# ML estimates for known or invented materials (not calculations)

- YScO2Se (P21/m), V_O defect: ML-DD-RSH-CAM (remark: further charges may be stable) (+1/0) donor level above the valence band 2.67 eV
- Cr2Ga2TcSbF12 (Pc): ML-r2SCAN+U and HSE06 high-frequency dielectric constant 2.91
- HoTaB4 (P6/mmm), (30-31) face: ML-DFT-r2SCAN specific surface energy 2.78 J m⁻²
- Hf2TiO6 (P42/mnm): ML-r2SCANh static relative permittivity 45.4